Estimates for ideal, clean interfaces

We ran ML-predicted r2SCAN+rVV10 on CuAl2(211) with a LaPd3(110) overlayer and found that its work per unit area to separate the interface into two free surfaces is 3.54 J/m2. We ran ML-predicted r2SCAN+rVV10 on BeO(11-20) with a TiRe(110) overlayer (remark: this method failed a lab check: work of separation) and found that its work per unit area to separate the interface into two free surfaces is 1.33 J/m2. We ran ML-predicted r2SCAN+rVV10 on R-3m PdCoO2(01-12) on I4/mmm Sr4P2O(110) (remark: this method failed a lab check: work of separation) and found that its work per unit area to separate the interface into two free surfaces is 1.06 J/m2. When InSb(111)A with a ScB12(111) overlayer is calculated with ML-predicted r2SCAN+rVV10 (remark: this method failed a lab check: work of separation), the work per unit area to separate the interface into two free surfaces is 1.79 J/m2.